Machine-learning estimates, not calculations

Within estimated r²SCAN+rVV10, nickel(111) in contact with Ti-terminated Ti2AlC(0001) (211 MAX type) (remark: this method has passed no lab check, and failed one on pairs that react) is found to have an ideal work of separation of 5.27 J/m^2.
B1 magnesium oxide (100) covered by hexagonal dysprosium(10-10) was studied in estimated r²SCAN+rVV10 (remark: this method failed a lab check: work of separation), where its ideal work of separation equals 0.89 J/m^2.
Within estimated r²SCAN+rVV10, ε-ZnO2H2(010) covered by hexagonal cobalt(10-10) (remark: this method failed a lab check: work of separation) is found to have an ideal work of separation of 1.48 J/m^2.
Within estimated r²SCAN+rVV10, orthorhombic strontium hydride (011) covered by tetragonal Ta3B2(100) (remark: this method failed a lab check: work of separation) is found to have an ideal work of separation of 2.35 J/m^2.
Pm-3m ThTe(110) on Fd-3m ZrMo2(100) was studied in estimated r²SCAN+rVV10, where its ideal work of separation equals 2.85 J/m^2.
Within estimated r²SCAN+rVV10, Fm-3m Cu(100) on Pm-3m LaCd(100) is found to have an ideal work of separation of 2.48 J/m^2.
CrSi2-type tantalum digermanide (0001) covered by tetragonal TaRu(110) was studied in estimated r²SCAN+rVV10, where its ideal work of separation equals 4.08 J/m^2.
CrB-type nickel monoboride (010) covered by Pu2C3-type yttrium sesquicarbide (100) was studied in estimated r²SCAN+rVV10, where its ideal work of separation equals 1.98 J/m^2.
Within estimated r²SCAN+rVV10, cerium(001) in contact with calcium oxide (110) (rock salt type) (remark: this method failed a lab check: a work of adhesion's change between two substrates) is found to have an ideal work of separation of 1.67 J/m^2.
trigonal SrMg2Bi2(0001) covered by cubic Laves phase PrMg2(111) was studied in estimated r²SCAN+rVV10 (remark: this method failed a lab check: work of separation), where its ideal work of separation equals 1.3 J/m^2.
Within estimated r²SCAN+rVV10, orthorhombic potassium peroxide (111) covered by cubic LuPd(100) (remark: this method failed a lab check: work of separation) is found to have an ideal work of separation of 0.51 J/m^2.
Within estimated r²SCAN+rVV10, cubic strontium titanate (110) covered by orthorhombic calcium titanate (100) is found to have an ideal work of separation of 2.76 J/m^2.
tetragonal BaZrN2(001) covered by hexagonal chromium disilicide (10-10) was studied in estimated r²SCAN+rVV10, where its ideal work of separation equals 2.12 J/m^2.
cubic niobium-tin(100) covered by C49 zirconium disilicide (010) was studied in estimated r²SCAN+rVV10, where its ideal work of separation equals 4.5 J/m^2.
cubic silicon(111) covered by cubic gallium phosphide (111)B was studied in estimated r²SCAN+rVV10, where its ideal work of separation equals 2.32 J/m^2.
Within estimated r²SCAN+rVV10, cubic gallium arsenide (111)A covered by monoclinic bismuth diselenide (10-1) is found to have an ideal work of separation of 1.11 J/m^2.